{"formula": "strontium arsenide Sr₃As₄", "sg": "Fdd2, #43", "case": "arsenic-site tellurium", "xc": "ML-DD-RSH-CAM", "remark": "further charges may be stable", "(+/0) thermodynamic transition level above the valence band edge [eV]": 0.59}
{"formula": "RbSc(SeO3)2", "sg": "Pnma", "xc": "ML-DFT-HSE06", "predicted energy band gap [eV]": 5.58}
{"formula": "niobium sulfide Nb₅S₈", "sg": "P312, #149", "xc": "ML-DFT-r2SCAN", "G [GPa]": 54}
{"formula": "barium titanium oxide Ba₃Ti₃O₈", "sg": "Cmmm, #65", "xc": "ML-DFT-r2SCAN", "predicted energy band gap [eV]": 0.00}
{"formula": "Ag₁₀Si₄O₁₃", "sg": "P1̄, #2", "case": "silicon-site antimony", "xc": "ML-r2SCAN with HSE06 band edges", "remark": "further charges may be stable", "(+/0) thermodynamic transition level above the valence band edge [eV]": 1.30}
{"formula": "Nb₁₂Cu₂Ge₂Pt₂Rh", "sg": "P23, #195", "xc": "ML-r2SCAN+rVV10", "predicted energy band gap [eV]": 0.00}
{"formula": "Y₂Ge₂O₇", "sg": "C2/m, #12", "case": "germanium-site gallium", "xc": "ML-DFT-HSE06", "remark": "further charges may be stable", "(0/-) thermodynamic transition level above the valence band edge [eV]": 1.28}
{"formula": "As5O8", "sg": "F-43m", "case": "(110) surface", "xc": "ML-r2SCAN+rVV10", "surface energy γ [J/m^2]": 0.17}